According to ML-HSE06, AlAgP2Se6 (C2) has a high-frequency dielectric constant of 7.18.

According to ML-r2SCAN, C11H17Cl3O4 (P21) has a high-frequency dielectric constant of 2.43.

At the ML-r2SCAN level, amorphous Co68Hf17Nb11Si4 (remark: a learned potential made the glass) shows a formation energy per atom (E_form) of -0.07 eV/atom.

At the ML-r2SCAN level, IrTi4C2 (Cmcm) shows a plasma energy ħω_p of 3.09 eV.